Properties predicted by machine learning for materials that may not exist.

Calculations on the interface of KTaO3 with LaLu0.5Al0.5O3 (substrate: SrTiO3(001)) with an ML model of a dielectric-dependent hybrid+SOC (remark: this method failed a lab check) yield a conduction band lineup (LaAl0.5Lu0.5O3 measured from KTaO3) of 3.16 eV.